Properties predicted by machine learning for real and hypothetical materials:

Calculations on the C$_{16}$H$_{12}$N$_2$ (100) surface [P2$_1$/c] with ML-r²SCAN+rVV10 yield an E$_{surf}$ of 0.11 J/m².